| Compound | Space group | Theory | Remark | Estimated band gap [eV] |
|---|---|---|---|---|
| K6Er2V2Si6O23 | P-1 | ML-HSE06 hybrid DFT | 4f levels left out | 4.48 |
| PbBiTeI3 | P-4m2 | ML-HSE06 hybrid DFT | - | 1.82 |
| Na3AlO2 | P-3m1 | ML-GW (G0W0@HSE06) | - | 1.30 |
| KAgAuCl6 | C2 | ML-HSE06 hybrid DFT | - | 1.51 |
| Ba9Ge3As2 | P-3m1 | ML-HSE06 hybrid DFT | - | 0.19 |
| La3GaI3 | I4_132 | ML-HSE06 hybrid DFT | - | 0.00 |
| Ca2Zn2(CN2)N2 | R-3m | ML-HSE06 hybrid DFT | - | 2.94 |
| ordered Zr0.25Ti0.75Zn0.75Cd0.25N2 | Pna2_1 | an ML model of an optimally tuned hybrid with spin-orbit coupling | - | 3.47 |
| CsZrMn2F12 | P2_1 | ML-HSE06 hybrid DFT | - | 3.44 |
| Y4Al2P3N3 | Pbca | ML-HSEsol | - | 1.08 |
| MgTi4Mn2 | I4/mmm | ML-HSE06 hybrid DFT | - | 0.00 |
| FrCs2Mg3V3N9 | P-1 | ML-HSE06 hybrid DFT | - | 1.02 |
| BiAlF6 | Cm | ML-HSE06 hybrid DFT | - | 6.83 |
| NbBi4MoBrO10 | Cm | ML-HSE06 hybrid DFT | - | 1.45 |
| Cr2W2O9 | R-3c | ML-HSE06 hybrid DFT | - | 2.81 |
| In3SbO3 | C2/m | ML-HSE06 hybrid DFT | - | 0.00 |
| KNa3PaCl11 | P2_1/c | ML-HSE06 hybrid DFT | - | 3.38 |
| Ca4AsNTe | P-1 | ML-HSE06 hybrid DFT | - | 1.85 |
| Er8PW2N7 | P3m1 | ML-HSE06 hybrid DFT | 4f levels left out | 0.00 |
| NaLuTi2Te2O4 | Pmc2_1 | ML-HSE06 hybrid DFT | - | 0.43 |
| B3Li3H6Br6 | Cc | ML-HSE06 hybrid DFT | - | 6.48 |
| Zn2SeS | Pna21 | ML-HSE06 hybrid DFT | - | 2.96 |
| RbRa4I10 | I4/mmm | ML-HSE06 hybrid DFT | - | 0.07 |
| Zn2Eu3GaO8 | R-3m | ML-HSE06 hybrid DFT | - | 2.72 |